Surrogate-model predictions

3C-SiC (F-43m, cubic), tin-oxygen pair (Sn(Si)–O(C)); estimated HSE06 hybrid DFT; binding energy (positive means attraction) for O(C)^{+2} + Sn(Si)^{0} → (O(C)-Sn(Si))^{+2} 0.31 eV